Machine-learning estimates, not calculations

Formula	Space group	Case	Functional	Remark	Result
hafnon (HfSiO4)	-	silicon at a hafnium site beside carbon on the silicon site	ML-estimated HSE06	-	equilibrium binding energy at the valence band's top 0.17 eV
wurtzite AlN	-	As on N's site next to Fe on Al's site	ML-estimated HSE06	shallow levels aren't counted	thermodynamic charge transition level (0/-1) from the valence band 3.42 eV
beta-SiC	-	first-neighbour pair formed by substitutional Bi on the C site and substitutional P on the Si site	ML-estimated HSE06	shallow levels aren't counted	charge transition level (+2/+1) below the conduction band minimum 0.89 eV
monoclinic HfO2	P21/c	interstitial H beside substitutional Be on the Hf sublattice	ML-estimated HSE06	-	binding energy (positive if they attract) (between neutral defects) 5.19 eV
diamond cubic silicon	Fd3̄m, #227	defect pair of substitutional beryllium and a vanadium interstitial	ML-predicted HSE06 hybrid DFT	shallow levels aren't counted	(+1/0) level relative to the valence band maximum 0.15 eV
monoclinic ZrO2	P21/c	Ta atom occupying a Zr site paired with a Li atom at an interstitial site	ML-estimated HSE06	shallow levels aren't counted	+2/+1 level relative to the VBM 4.33 eV
rhombohedral LaAlO3	R-3c	complex of Ta substituting for Al and an extra, interstitial H atom	estimated HSE06	shallow levels aren't counted	transition level above valence band (+3/+1) 3.54 eV
α-Al2O3	-	1NN complex of a single S atom replacing O with an extra O atom between lattice sites	estimated HSE06	-	binding energy (positive if they attract) (between neutral defects) 0.92 eV
alpha-quartz SiO2	-	Zn on Si's site next to a vacancy of Si	ML-estimated HSE06	-	binding energy (positive if they attract) (Fermi level at the conduction band's bottom) -2.85 eV
zinc-blende InP	-	single Ag atom replacing In and interstitial Ni on neighbouring sites	ML-predicted HSE06	-	binding energy (positive if they attract) (between neutral defects) 1.64 eV
β-Ga2O3	C2/m	nearest-neighbour pair of a single Mo atom replacing Ga and substitutional Sn on the Ga site	ML-predicted HSE06	-	binding energy (positive if they attract) (Mo_Ga(+1) + Sn_Ga(+1) → Mo_Ga–Sn_Ga(+2)) -0.37 eV
CaF2	Fm-3m	Sr-on-Ca substitution directly beside Li at an interstitial site	ML-estimated HSE06	shallow levels aren't counted	energy of the +1/-1 transition above the valence band top 8.89 eV